IrRh5S8 (No. 216)
functional: ML-DFT (r2SCAN)
free-carrier plasma energy without interband screening: 2.38 eV

Sr8Mg3Ga2Si6Ni3 (No. 1)
functional: ML-DFT (r2SCAN)
free-carrier plasma energy without interband screening: 2.10 eV

ordered OsSn0.5Si0.5 (No. 123)
functional: ML-DFT (r2SCAN)
free-carrier plasma energy without interband screening: 5.74 eV

Zn5Ru4Ni (No. 123)
functional: ML-DFT (r2SCAN)
free-carrier plasma energy without interband screening: 5.62 eV

CuCa3Ge3Si2 (No. 189)
functional: ML-DFT (r2SCAN)
free-carrier plasma energy without interband screening: 3.80 eV

Ga5PtCa (No. 123)
functional: ML-DFT (r2SCAN)
free-carrier plasma energy without interband screening: 5.71 eV

Sr4Mg3Ag2 (C2/m)
functional: ML-DFT (r2SCAN)
free-carrier plasma energy without interband screening: 3.30 eV

ZnB3Mo7Rh (No. 8)
functional: ML-DFT (r2SCAN)
free-carrier plasma energy without interband screening: 3.20 eV

Ca3Cu2Si4 (C2/m)
functional: ML-DFT (r2SCAN)
free-carrier plasma energy without interband screening: 3.55 eV

AgRh2Sc4 (No. 166)
functional: ML-DFT (r2SCAN)
free-carrier plasma energy without interband screening: 3.93 eV

AgCd3 (P63/mmc)
functional: ML-DFT (r2SCAN)
free-carrier plasma energy without interband screening: 8.14 eV

TbY5Co7 (F-43m)
functional: ML-DFT (r2SCAN)
free-carrier plasma energy without interband screening: 2.23 eV

Sr3Mg4Nb3ZnAu (P-3m1)
functional: ML-DFT (r2SCAN)
free-carrier plasma energy without interband screening: 2.64 eV

Ga6Zr5 (No. 65)
functional: ML-DFT (r2SCAN)
free-carrier plasma energy without interband screening: 3.50 eV

ScNiGa (I4122)
functional: ML-DFT (r2SCAN)
free-carrier plasma energy without interband screening: 3.44 eV

Ti4Ag3CaO12 (No. 204)
functional: ML-DFT (r2SCAN)
free-carrier plasma energy without interband screening: 1.38 eV

CoWNb (No. 70)
functional: ML-DFT (r2SCAN)
free-carrier plasma energy without interband screening: 2.77 eV

CoTi4C2Sb (No. 187)
functional: ML-DFT (r2SCAN)
free-carrier plasma energy without interband screening: 3.17 eV

SnMn5SrBa4 (No. 75)
functional: ML-DFT (r2SCAN)
free-carrier plasma energy without interband screening: 1.23 eV

ordered Zr2BiSb0.5P0.5 (No. 164)
functional: ML-DFT (r2SCAN)
free-carrier plasma energy without interband screening: 2.21 eV

HfAu2Sr (No. 166)
functional: ML-DFT (r2SCAN)
free-carrier plasma energy without interband screening: 3.96 eV

PtFe9Al23Mn6Ca (No. 156)
functional: ML-DFT (r2SCAN)
free-carrier plasma energy without interband screening: 2.17 eV

Au3AgZn16Y12 (No. 8)
functional: ML-DFT (r2SCAN)
free-carrier plasma energy without interband screening: 2.64 eV

LiMoRu2 (No. 123)
functional: ML-DFT (r2SCAN)
free-carrier plasma energy without interband screening: 6.01 eV